Q: What does ML-r2SCAN+rVV10 give for amorphous InHfS (atomic ratio In:Hf:S = 18:8:74) (remark: a learned potential made the glass)?
A: The formation energy is -0.54 eV per atom.

Task: estimate the ML-r2SCAN meta-GGA result for a neutral vacant O site in Ti3Nb3W2O16 in C2 (O-rich).
Answer: formation enthalpy 5.50 eV

Task: estimate the ML-r2SCAN meta-GGA result for the (001) face of NiBe3O in P-4m2.
Answer: γ_surf 0.75 J/m2

Task: estimate the ML-HSE06 hybrid DFT result for S-site F in MgS in R3m (remark: further charges may be stable).
Answer: (+/0) donor level above the valence band 3.72 eV

Task: estimate the ML-r2SCAN meta-GGA result for the (010) face of Bi4CaO9 in P2/c.
Answer: γ_surf 0.59 J/m2

Q: What does ML-HSE06+SOC give for the In0.5625Al0.1875Ga0.25As0.8125P0.1875/In0.125Ga0.875As0.125Sb0.875 heterojunction, coherently strained to (001)-oriented InP (remark: this method failed a lab check)?
A: The valence band lineup (first layer measured from the second layer) is -0.96 eV.

Q: What does ML-r2SCAN+rVV10 with HSE06 band edges give for the ML SnO/Co(10-10) interface (remark: this method failed a lab check)?
A: The n-type Schottky barrier is 1.78 eV.

Q: What does ML-r2SCAN meta-GGA give for Al9Bi2Sb9 in R3m (temperature: 300)?
A: The r2SCAN-BTE orientationally averaged lattice thermal conductivity at 300 K in the isotopically pure limit is 15.2 W/m·K.